{"compound": "Sr2CuRhS6", "space_group": "I4/m", "method": "ML-r²SCAN", "calculated density [g/cc]": 4.36}